Rough figures, taken from calculations and perturbed at random

{"formula": "baddeleyite-type HfO2", "case": "Si-on-Hf substitution adjacent to a Nb-on-Hf substitution", "xc": "approximate hybrid DFT (HSE06)", "E_bind (Nb_Hf (q = +1) + Si_Hf (q = 0) -> (Nb_Hf–Si_Hf) (q = +1), positive means attraction) [eV]": 0.3}
{"formula": "baddeleyite (ZrO2)", "case": "Si-on-Zr substitution adjacent to a Mg-on-Zr substitution", "xc": "approximate hybrid DFT (HSE06)", "remark": "the host may rearrange around Mg_Zr–Si_Zr(0)", "E_bind (neutral defects, positive means attraction) [eV]": 1.12}
{"formula": "wurtzite GaN", "case": "S-on-N substitution adjacent to a Li-on-Ga substitution", "xc": "approximate hybrid DFT (HSE06)", "E_bind (neutral defects, positive means attraction) [eV]": 4.35}
{"formula": "diamond-cubic Ge", "sg": "Fd-3m", "case": "Li in an interstitial position adjacent to a substitutional Sn dopant", "xc": "approximate hybrid DFT (HSE06)", "E_bind (Sn_Ge (q = 0) + Li_i (q = +1) -> (Sn_Ge–Li_i) (q = +1), positive means attraction) [eV]": -0.19}
{"formula": "diamond cubic Si", "case": "substitutional Bi dopant adjacent to a substitutional Bi dopant", "xc": "approximate hybrid DFT (HSE06)", "E_bind (Fermi level at the valence band maximum, positive means attraction) [eV]": -0.49}
{"formula": "InGaZnO4", "sg": "P2/m", "case": "Zn monovacancy adjacent to an Al-on-Zn substitution, ordered alloy", "xc": "approximate hybrid DFT (HSE06)", "E_bind (Al_Zn (q = +1) + V_Zn (q = -2) -> (Al_Zn–V_Zn) (q = -1), positive means attraction) [eV]": 0.77}
{"formula": "wurtzite AlN", "sg": "P6_3mc", "case": "interstitial N adjacent to an O-on-N substitution", "xc": "approximate hybrid DFT (HSE06)", "remark": "the host may rearrange around O_N–N_i(+1)", "transition level ε(0/+) measured from the VBM [eV]": 1.95}